# Values estimated by a neural network for real and hypothetical materials (not simulated directly)

According to ML-r2SCAN and r2SCAN+rVV10, Ag2GaAlS4 (I-4) has a high-frequency dielectric constant of 5.7.
According to ML-r2SCAN+rVV10 with HSE06 band edges, tetragonal TaAs(001) on top of cubic In$_{2}$O$_{3}$(110) (remark: this method failed a lab check) has an electron injection barrier of -0.5 eV.
At the ML-DFT (r2SCAN) level, crystalline Zr$_{3}$ScC$_{4}$/amorphous HfO$_{2}$, with 2 O/nm² at the interface (remark: a learned potential made the glass; this method failed a lab check) shows a WF_eff of 3.4 eV.
According to ML-r2SCAN with HSE06 band edges, F on S's site in ZrOS (P213) (in the growth that favours it most) (remark: further charges may be stable) has a defect formation energy at mid-gap of 0.1 eV.